## Al-terminated Ti2AlN(0001) with an Au(111) overlayer
ML-r2SCAN+rVV10 results
remark: this method failed a lab check
interfacial cleavage energy: 3.09 J m⁻²

## tetragonal zirconia-type HfO2(101) with a Cd(0001) overlayer
ML-r2SCAN+rVV10 results
remark: this method failed a lab check
interfacial cleavage energy: 0.51 J m⁻²

## Pd2Si(11−21) with a Ni(111) overlayer
ML-r2SCAN+rVV10 results
remark: this method failed a lab check
interfacial cleavage energy: 3.62 J m⁻²

## CuAu(101) on B-ended ReB2(0001) (rhenium diboride structure)
ML-r2SCAN+rVV10 results
remark: this method failed a lab check
interfacial cleavage energy: 2.07 J m⁻²

## ZnAl2O4(001) with a Pb(111) overlayer
ML-r2SCAN+rVV10 results
remark: this method failed a lab check
interfacial cleavage energy: 0.44 J m⁻²

## V-terminated V2AlC(0001) with a CuZn(110) overlayer
ML-r2SCAN+rVV10 results
remark: this method failed a lab check
interfacial cleavage energy: 4.14 J m⁻²

## KTaO3(110) with a Co(0001) overlayer
ML-r2SCAN+rVV10 results
remark: this method failed a lab check
interfacial cleavage energy: 1.15 J m⁻²

## NiAl(110) on C-ended Ti3AlC(111) (antiperovskite structure)
ML-r2SCAN+rVV10 results
remark: this method failed a lab check
interfacial cleavage energy: 3.74 J m⁻²

## Nb2C(01−11) with a Sr(111) overlayer
ML-r2SCAN+rVV10 results
remark: this method failed a lab check
interfacial cleavage energy: 1.70 J m⁻²

## SrO(001) with a CoAl(110) overlayer
ML-r2SCAN+rVV10 results
remark: this method failed a lab check
interfacial cleavage energy: 0.88 J m⁻²

## PtSi(210) with a Sb(0001) overlayer
ML-r2SCAN+rVV10 results
remark: this method failed a lab check
interfacial cleavage energy: 0.99 J m⁻²

## RuAl(110) on Ta3N5(110) (pseudobrookite structure)
ML-r2SCAN+rVV10 results
remark: this method failed a lab check
interfacial cleavage energy: 2.15 J m⁻²

## Sr-terminated SrHfO3(101) with a Bi(0001) overlayer
ML-r2SCAN+rVV10 results
remark: this method failed a lab check
interfacial cleavage energy: 0.38 J m⁻²

## MoB(110) with a Tl(0001) overlayer
ML-r2SCAN+rVV10 results
remark: this method failed a lab check
interfacial cleavage energy: 1.54 J m⁻²

## Ag(111) on Ga-ended Ti2GaC(0001) (211 MAX structure)
ML-r2SCAN+rVV10 results
remark: this method failed a lab check
interfacial cleavage energy: 2.22 J m⁻²

## CaO(001) with a Re(0001) overlayer
ML-r2SCAN+rVV10 results
remark: this method failed a lab check
interfacial cleavage energy: 1.00 J m⁻²

## SnO2-terminated BaSnO3(001) with a Sb(0001) overlayer
ML-r2SCAN+rVV10 results
remark: this method failed a lab check
interfacial cleavage energy: 0.65 J m⁻²

## MoN-terminated MoN(11−20) with a Pt(001) overlayer
ML-r2SCAN+rVV10 results
remark: this method failed a lab check
interfacial cleavage energy: 3.98 J m⁻²

## corundum-type Ga2O3(01−12) with a Na(110) overlayer
ML-r2SCAN+rVV10 results
remark: this method failed a lab check
interfacial cleavage energy: 1.34 J m⁻²

## CuPd(110) on CaWO4(112) (scheelite structure)
ML-r2SCAN+rVV10 results
remark: this method failed a lab check
interfacial cleavage energy: 0.73 J m⁻²

## La2SiO5(100) with a Sb(0001) overlayer
ML-r2SCAN+rVV10 results
remark: this method failed a lab check
interfacial cleavage energy: 0.38 J m⁻²

## HfSiO4(101) with a Sr(111) overlayer
ML-r2SCAN+rVV10 results
remark: this method failed a lab check
interfacial cleavage energy: 1.46 J m⁻²

## Ga(010) on CaZrO3(001) (orthorhombic perovskite structure)
ML-r2SCAN+rVV10 results
remark: this method failed a lab check
interfacial cleavage energy: 1.06 J m⁻²

## YF3(010) with a Zn(0001) overlayer
ML-r2SCAN+rVV10 results
remark: this method failed a lab check
interfacial cleavage energy: 0.29 J m⁻²